Formula; Theory; Remark; p-type Schottky barrier height [eV]
NiAs2 contact to CdSe(0001); ML-r2SCAN with HSE06 band edges; this method failed a lab check; 1.29
HfGe2 contact to H-terminated diamond(100); ML-r2SCAN with HSE06 band edges; this method failed a lab check; 0.55
Hf5Si3 contact to diamond(100); ML-r2SCAN with HSE06 band edges; this method failed a lab check; 1.37
NiP contact to SiGe(100); ML-r2SCAN with HSE06 band edges; this method failed a lab check; 0.32